Approximate values from a learned model

Q: What does ML-r2SCAN+rVV10 shifted to the HSE06 gap give for SrB₂S₄ [R3̄, no. 148]?
A: The ideal solar cell efficiency η (thickness L = 0.5 μm, direct absorption) is 0.1 %.

Task: estimate the ML-HSE06 with spin–orbit coupling result for the In₀.₃₁₂₅Ga₀.₆₈₇₅As/In₀.₃₇₅Al₀.₆₂₅As interface (substrate: MgS₀.₇₅Te₀.₂₅(001)).
Answer: estimated band gap Eg of In₀.₃₇₅Al₀.₆₂₅As 1.72 eV

Task: estimate the ML-r2SCAN result for Cu₄La₃Ca [P4/mmm, no. 123].
Answer: Im ε_inter at ħω = 2 eV 13.1

Task: estimate the ML-r2SCAN result for SrY6Ti2ZnSi9 [P-1].
Answer: DOS at the Fermi level 0.445 per eV per atom

Q: What does ML-r2SCAN give for RbBeRhSe3 [Cmcm]?
A: The electronic band gap at the r2SCAN level without SOC is 0.68 eV.

Q: What does ML-HSE06 give for NiSiW3O12 [R-3]?
A: The min(E_non-FM) − EFM is 1 meV per magnetic atom.

Q: What does ML-r2SCAN give for Bi₂AlO₆ [P321, no. 150]?
A: The Im ε_inter at ħω = 1 eV is 0.423.

Task: estimate the ML-r2SCAN+rVV10 result for iridium(111) bonded to vanadium carbide (001) (remark: this method failed a lab check).
Answer: work of adhesion (lesser of the work of separation and twice the metal surface energy) 3.28 J/m²